ML-HSE06 gives trigonal TlInUCl6 in P-31c, no. 163 an estimated energy band gap of 2.7 eV.

ML-r²SCAN+rVV10 predicts that the zinc-blende ZnTe(110)/rutile CoF2(100) interface (remark: this method failed a lab check) has an ideal work of separation (W_sep) of 0.5 J m⁻².

ML-r²SCAN predicts that HfZrSi2Sn2O12 in R3 has a modulus of rigidity (G) of 103 GPa.

ML-r²SCANh predicts that monoclinic ordered ZnI2.5Br0.5 in C2/c, no. 15 has an ε∞ of 4.0.

ML-r²SCAN predicts that rhombohedral SrPt(BO3)2 in R-3, no. 148 (remark: without LO-TO splitting) has a maximum zone-center phonon frequency (no LO-TO splitting) of 1282 1/cm.

ML-r²SCAN gives MnAlCr7Fe2Sn in Imm2 an estimated energy band gap of 0.0 eV.

ML-r²SCAN predicts that AlGaN2(0001) with an YSe overlayer has an areal energy density of the interface of 0.5 J m⁻².

ML-r²SCAN+rVV10 predicts that a (001)-oriented surface of tetragonal CaSn2P2 in I4/mmm, no. 139 has a work function φ of 4.1 eV.

ML-r²SCAN gives YCrRh4Ga2 in P4/mmm a Drude plasma energy ħΩ_p of 1.8 eV.

ML-r²SCAN+rVV10 gives a (100)-oriented surface of triclinic C4H14F2N2O10P2W2 in P-1, no. 2 (from the bulk band edges) an ionization potential (IP) of 6.7 eV.

ML-r²SCAN and HSE06 predicts that trigonal CrNbVO6 in P312, no. 149 has a static relative permittivity of 60.

ML-r²SCAN gives non-crystalline Al0.62La0.2Zn0.18O1.41 (remark: a learned potential made the glass) a zero-frequency dielectric constant of 13.

ML-r²SCAN+rVV10 predicts that Fe(110) on CoSi2(111) (fluorite structure) (remark: this method failed a lab check) has a separation work of 4.2 J m⁻².

ML-r²SCAN predicts that Sc3Y in contact with amorphous ZrO2 (remark: a learned potential made the glass; this method failed a lab check) has a gate electrode EWF of 3.6 eV.

ML-HSE06 predicts that a (0001)-oriented surface of rhombohedral Ba2(PO4)I in R3, no. 146 (from the bulk band edges) has an ionization potential (IP) of 6.8 eV.

ML-r²SCAN predicts that tetragonal Mg2Al9V6Zn in P4/mmm, no. 123 has a Drude plasma energy ħΩ_p of 2.6 eV.

ML-r²SCAN predicts that hexagonal InGa8Cu8Bi3 in P-62m, no. 189 has a Drude plasma energy ħΩ_p of 5.2 eV.

ML-r²SCAN+rVV10 predicts that non-crystalline phosphorus hafnium oxynitride (Hf/(P+Hf) = 0.47, N/(N+O) = 0.19) (remark: a learned potential made the glass) has an energy of formation ΔEf of -2.7 eV per atom.

ML-LDA gives rhombohedral Li4Pd3 in R-3m, no. 166 an E_form of -0.4 eV per atom.

ML-r²SCAN gives CsSeO3F in P21/c (remark: without LO-TO splitting) a maximum zone-center phonon frequency (no LO-TO splitting) of 977 1/cm.

ML-r²SCAN predicts that a (01-12)-oriented surface of rhombohedral Hf4C2Se in R-3m, no. 166 has an O adsorption energy (r2SCAN) of -3.4 eV.

ML-r²SCAN+U+rVV10 predicts that rhombohedral Tl3Li3MnBr8 in R-3m, no. 166 has an average electron effective mass of 0.6 m₀.

ML-r²SCAN+U predicts that Tutton salt Tl2Mn(SO4)2·6H2O has a modulus of rigidity (G) of 8 GPa.

ML-r²SCAN gives MgTlO(PO4) in P21/c a static relative permittivity of 10.

ML-r²SCAN gives monoclinic Ni6Sn5 in C2/c, no. 15 a modulus of rigidity (G) of 62 GPa.

ML-RPBE predicts that the (0001) surface of CuY3S6 in R-3 has a ΔE_H (RPBE) of -0.3 eV.

ML-r²SCAN with HSE06 band edges predicts that Rb vacancy in RbAs4F13 in I-4 (in the growth that favours it most) (remark: further charges may be stable) has a ΔHf (EF = E_VBM + Eg/2) of -0.5 eV.

ML-r²SCAN gives hexagonal Gd3AlVS7 in P6_3, no. 173 an average electron effective mass of 7 m₀.

ML-HSE06 gives monoclinic KFeCoNiO6 in C2/m, no. 12 an ε∞ of 5.5.

ML-r²SCAN gives a (102)-oriented surface of orthorhombic TaPd in Pmma, no. 51 a work function φ of 4.5 eV.

ML-HSE06 + SOC gives the AlN/In0.25Al0.6875Ga0.0625N heterojunction (substrate: GaN(0001)) (remark: this method failed a lab check) a conduction band offset (In0.25Al0.6875Ga0.0625N relative to AlN) of -1.3 eV.

ML-r²SCAN+rVV10 with HSE06 band edges gives P21/m TaSe3(001) on R-3m Sb2Te3(0001) (remark: this method failed a lab check) an electron injection barrier of 0.3 eV.